{"compound": "In0.25Ga0.75As/In0.5Al0.5P, (001) orientation, at the in-plane lattice constant of InP", "method": "ML-HSE06 + spin-orbit coupling", "remark": "this method failed a lab check", "barrier height for holes going from the first layer to the second layer [eV]": 0.63}
{"compound": "TaMgLaSrO6", "space_group": "#7", "system": "substitutional niobium impurity at the tantalum site", "method": "ML-r2SCAN with HSE06 band edges", "remark": "further charges may be stable", "(0/-1) charge transition level above the VBM [eV]": 4.80}
{"compound": "non-crystalline La-Zn-O-N (cation ratio La:Zn = 85:15, N/(N+O) = 0.24)", "method": "ML-r2SCAN+rVV10", "remark": "a learned potential made the glass", "volumetric mass density [g/cm3]": 6.10}
{"compound": "CoRhGe2", "space_group": "C2/m", "system": "(101) surface", "method": "an ML model of the study of adsorption in HSE06+D4 (starting from r2SCAN's structures)", "adsorption energy ΔE_H calculated with HSE06+D4 [eV]": -0.56}
{"compound": "Ca(111) on LaGaO3(120) (orthorhombic perovskite structure)", "method": "ML-r2SCAN+rVV10", "remark": "this method failed a lab check", "interfacial work of separation [J m-2]": 2.02}
{"compound": "Bi3CaSr", "space_group": "#52", "method": "ML-r2SCAN+rVV10", "predicted Eg [eV]": 0.00}
{"compound": "Ba6YMnB6O18", "space_group": "#2", "method": "ML-r2SCAN+U", "remark": "without LO-TO splitting", "ω_max(Γ) [cm^-1]": 1337}
{"compound": "Pd2ThBaAs2(10-10) surface", "space_group": "#194", "method": "ML-RPBE", "RPBE ΔE_ads(*H) [eV]": -0.28}